Rough figures, taken from calculations and perturbed at random

Formula  Case  Method  Transition level ε(0/−1) measured from the VBM [eV]
monoclinic HfO<sub>2</sub>  complex formed by a Ba-on-Hf substitution and a W-on-Hf substitution  approximate HSE06  3.57